A fitted model's guesses for materials that may not exist (not calculations):

## rhombohedral YFrSe2 (space group R-3m)
ML-r2SCAN+rVV10 shifted to the HSE06 gap results
double refraction for 589 nm light: 0.091

## orthorhombic SrCaSi (space group Pnma)
ML-r2SCAN shifted to the HSE06 gap results
double refraction for 589 nm light: 0.43

## triclinic AlNiO3 (space group P-1)
ML-r2SCAN+U shifted to the HSE06 gap results
double refraction for 589 nm light: 0.63

## AgZrS2Cl (space group P21/m)
ML-r2SCAN+rVV10 shifted to the HSE06 gap results
double refraction for 589 nm light: 0.60

## triclinic Ge5H7N3O2 (space group P-1)
ML-r2SCAN+rVV10 shifted to the HSE06 gap results
double refraction for 589 nm light: 0.093

## tetragonal BiCu2LiSe4 (space group I-42m)
ML-r2SCAN shifted to the HSE06 gap results
double refraction for 589 nm light: 0.31

## monoclinic C11Ag10N2O3 (space group P21/m)
ML-r2SCAN+rVV10 shifted to the HSE06 gap results
double refraction for 589 nm light: 0.48

## triclinic C9H10NO9Tb (space group P-1)
ML-r2SCAN+rVV10 shifted to the HSE06 gap results
double refraction for 589 nm light: 0.32

## monoclinic CuYbF5 (space group C2/c)
ML-r2SCAN+U shifted to the HSE06 gap results
double refraction for 589 nm light: 0.057

## orthorhombic CoMgRbF6 (space group Imma)
ML-r2SCAN+U shifted to the HSE06 gap results
double refraction for 589 nm light: 0.046

## C8H4I2O2 (space group C2/c)
ML-r2SCAN+rVV10 shifted to the HSE06 gap results
double refraction for 589 nm light: 0.42

## Mg3Ge2O5(OH)4 (space group P31m)
ML-r2SCAN+rVV10 shifted to the HSE06 gap results
double refraction for 589 nm light: 0.0210

## triclinic C9H13N4LuO9 (space group P-1)
ML-r2SCAN+rVV10 shifted to the HSE06 gap results
double refraction for 589 nm light: 0.31

## monoclinic CsTlH2F4 (space group C2)
ML-r2SCAN shifted to the HSE06 gap results
double refraction for 589 nm light: 0.042

## orthorhombic Y2CaO4 (space group Pnma)
ML-r2SCAN shifted to the HSE06 gap results
double refraction for 589 nm light: 0.041

## triclinic AlGaCu2Se2S2 (space group P1)
ML-r2SCAN shifted to the HSE06 gap results
double refraction for 589 nm light: 0.042

## trigonal Mo3CsO3Br4 (space group P-31c)
ML-r2SCAN+U+rVV10 shifted to the HSE06 gap results
double refraction for 589 nm light: 0.095

## monoclinic sodium tetrafluoroaluminate (space group C2/c)
ML-r2SCAN shifted to the HSE06 gap results
double refraction for 589 nm light: 0.0074

## orthorhombic MoTaCsO6 (space group Imma)
ML-r2SCAN shifted to the HSE06 gap results
double refraction for 589 nm light: 0.057

## orthorhombic Nb8CaO14 (space group Pbam)
ML-r2SCAN+U shifted to the HSE06 gap results
double refraction for 589 nm light: 0.64

## monoclinic AgCsPS3 (space group C2/m)
ML-r2SCAN+rVV10 shifted to the HSE06 gap results
double refraction for 589 nm light: 0.149

## monoclinic ThIn3Cl7 (space group Cm)
ML-r2SCAN+rVV10 shifted to the HSE06 gap results
double refraction for 589 nm light: 0.067

## monoclinic Al2H11C11Br3O5 (space group C2)
ML-r2SCAN+rVV10 shifted to the HSE06 gap results
double refraction for 589 nm light: 0.183

## C6H11ClNO2Rh (space group P-1)
ML-r2SCAN+rVV10 shifted to the HSE06 gap results
double refraction for 589 nm light: 0.149